ML-r²SCAN predicts that InGe3Zn2 in P4/mmm, #123 has a cohesive energy with SOC of 2.56 eV per atom.
ML-r²SCAN predicts that Y2Hf6Ta3Nb15Re12 in P4/mmm has a cohesive energy with SOC of 6.87 eV per atom.